Predictions of a model fitted to DFT for possibly hypothetical materials (not simulated directly).

Calculations on Pd3Sn3Ga3Al3La4 (space group #8) with ML-r²SCAN yield a free-carrier plasma frequency of 2.8 eV. Calculations on Ga3TiLi2O8 (space group #166) with ML-r2SCAN+U yield a free-carrier plasma frequency of 1.2 eV. Calculations on NbMn6Al6Si8 (space group I4/mmm) with ML-r²SCAN yield a free-carrier plasma frequency of 2.1 eV. Calculations on Rh2GeSb (space group #6) with ML-r²SCAN yield a free-carrier plasma frequency of 3.8 eV. With ML-r²SCAN, we obtain for Sn2Rh3Ba (space group #12) a free-carrier plasma frequency of 2.6 eV. With ML-r²SCAN, we obtain for LaAgSnAl2 (space group I-4m2) a free-carrier plasma frequency of 3.3 eV. With ML-r²SCAN, we obtain for IrFeY (space group #74) a free-carrier plasma frequency of 3.5 eV. Calculations on Au8Ag3Sr (space group #160) with ML-r²SCAN yield a free-carrier plasma frequency of 5.0 eV. With ML-r²SCAN, we obtain for CuPdTa (space group #44) a free-carrier plasma frequency of 5.5 eV. With ML-r²SCAN, we obtain for CrUOMn2 (space group #12) a free-carrier plasma frequency of 1.9 eV. Calculations on Nb4N3 (space group I4/mmm) with ML-r²SCAN yield a free-carrier plasma frequency of 5.5 eV. Calculations on Pt2Pd4AgNiSr (space group #166) with ML-r²SCAN yield a free-carrier plasma frequency of 3.7 eV.